These calculated values have been blurred a little, so none is exact

{"formula": "rutile germanium dioxide", "sg": "P4₂/mnm, No. 136", "case": "titanium diffusing interstitially, q=+2", "xc": "approximate DFT-r2SCAN", "remark": "At the highest saddle the closed shell isn't the lowest electronic state", "energy barrier for migration along [0 0 1] [eV]": 2.68}